Properties predicted by machine learning for possibly hypothetical materials (not calculations):

Q: What does ML-r²SCAN give for GaZnBi in Pn-3m, No. 224?
A: The enthalpy of formation is 0.20 eV atom⁻¹.